Estimated by a model fitted to DFT

{"compound": "wurtzite GaN", "system": "Y at a site normally held by Ga paired with one Mn atom in an interstitial position at nearest-neighbour distance", "method": "surrogate HSE06", "remark": "shallow levels aren't counted", "transition level above valence band (+1/0) [eV]": 2.32}
{"compound": "rhombohedral perovskite LaAlO3", "system": "substitutional strontium on the lanthanum sublattice beside substitutional phosphorus on the aluminum sublattice", "method": "ML-predicted HSE06", "neutral-state association energy [eV]": 4.05}
{"compound": "rutile GeO2", "system": "La occupying one Ge site and the Cu interstitial side by side", "method": "estimated HSE06", "pair binding energy (La_Ge(0) + Cu_i(+2) → La_Ge–Cu_i(+2)) [eV]": 0.81}
{"compound": "monoclinic ZrO2", "system": "Cd_Zr substitutional defect directly beside an extra Cl atom between lattice sites", "method": "estimated HSE06", "remark": "shallow levels aren't counted", "ε(-1/-2) above the valence band maximum [eV]": 2.88}
{"compound": "beta-Si3N4", "space_group": "P63/m", "system": "interstitial Cr as a nearest neighbour of a vacancy left by a missing N atom", "method": "surrogate HSE06", "remark": "shallow levels aren't counted", "energy of the 0/-1 transition below the conduction band bottom [eV]": 2.09}
{"compound": "monoclinic HfO2", "space_group": "P21/c", "system": "Ba occupying one Hf site paired with the O_i defect at nearest-neighbour distance", "method": "ML-predicted HSE06", "defect-pair binding energy for Ba_Hf(0) + O_i(0) → Ba_Hf–O_i(0) [eV]": 1.6}
{"compound": "4H-SiC", "system": "nearest-neighbor pair of interstitial Na and a Cl_C substitution", "method": "surrogate HSE06", "remark": "shallow levels aren't counted", "+4/+3 transition level relative to the CBM (downward) [eV]": 2.03}
{"compound": "ceria (CeO2)", "space_group": "Fm-3m", "system": "nearest-neighbor pair of a Ta_Ce substitution and Ge substituting for Ce", "method": "estimated HSE06", "remark": "shallow levels aren't counted", "CBM-referenced depth of ε(-1/-2) [eV]": 0.09}